| formula | symmetry | theory | εs |
|---|---|---|---|
| TaBrO3 | #2 | ML-r²SCAN | 20.2 |